Estimated by a model fitted to DFT

ML-predicted r²SCAN+rVV10 run on KBr(110)/BaSe(100) interface finished: W_sep = 0.4 J/m²
ML-predicted r²SCAN+rVV10 run on CoGe₂(201)/NdPdBi(110) interface (remark: this method failed a lab check: work of separation) finished: W_sep = 1.9 J/m²
ML-predicted r²SCAN+rVV10 run on K₂Se₃(110)/trigonal Pr₂O₃(0001) interface finished: W_sep = 0.7 J/m²
ML-predicted r²SCAN+rVV10 run on Mo₅Ge₃(110)/NbP(001) interface finished: W_sep = 4.4 J/m²